Surrogate-model predictions for possibly hypothetical materials

We ran ML-r2SCAN meta-GGA on Ag6AlBi (Pmm2) and found that its imaginary part of the interband dielectric function at 1.5 eV is 28.4.
We ran ML-r2SCAN meta-GGA on cubic C3Zn3N (Fd-3m, no. 227) and found that its imaginary part of the interband dielectric function at 1.5 eV is 5.21.
When orthorhombic Zn3Ni2Y (Aem2, no. 39) is calculated with ML-r2SCAN meta-GGA, the imaginary part of the interband dielectric function at 1.5 eV is 19.7.
When monoclinic ZnAu3Cu4 (C2/m, no. 12) is calculated with ML-r2SCAN meta-GGA, the imaginary part of the interband dielectric function at 1.5 eV is 5.90.
When tetragonal YSb2Ge2 (I4/mmm, no. 139) is calculated with ML-r2SCAN meta-GGA, the imaginary part of the interband dielectric function at 1.5 eV is 31.8.
When rhombohedral Ru3Sn3Ni5Sc7 (R-3m, no. 166) is calculated with ML-r2SCAN meta-GGA, the imaginary part of the interband dielectric function at 1.5 eV is 23.8.
When rhombohedral Ba2Te4AtPtAu2 (R-3m, no. 166) is calculated with ML-r2SCAN meta-GGA, the imaginary part of the interband dielectric function at 1.5 eV is 6.6.
We ran ML-r2SCAN meta-GGA on Y3ZnPt2InSn2 (P21/c) and found that its imaginary part of the interband dielectric function at 1.5 eV is 26.4.
We ran ML-r2SCAN meta-GGA on trigonal ZnCo3Ti2 (P-3m1, no. 164) and found that its imaginary part of the interband dielectric function at 1.5 eV is 22.4.
We ran ML-r2SCAN meta-GGA on tetragonal Rh2Hf2Au (P4/mbm, no. 127) and found that its imaginary part of the interband dielectric function at 1.5 eV is 20.3.
When orthorhombic Ba4La2As2Pd5 (Cmcm, no. 63) is calculated with ML-r²SCAN+rVV10, the imaginary part of the interband dielectric function at 1.5 eV is 12.7.
We ran ML-r2SCAN meta-GGA on Ti2CoAl5 (C2/m) and found that its imaginary part of the interband dielectric function at 1.5 eV is 25.9.
We ran ML-r2SCAN meta-GGA on Pt3In2Te2 (R-3m) and found that its imaginary part of the interband dielectric function at 1.5 eV is 20.4.
We ran ML-r2SCAN meta-GGA on spinel Rh2CuSe4 and found that its imaginary part of the interband dielectric function at 1.5 eV is 8.7.
When OZnAl2 (R-3m) is calculated with ML-r2SCAN meta-GGA, the imaginary part of the interband dielectric function at 1.5 eV is 30.7.
We ran ML-r2SCAN meta-GGA on hexagonal Ti3Sc (P63/mmc, no. 194) and found that its imaginary part of the interband dielectric function at 1.5 eV is 29.3.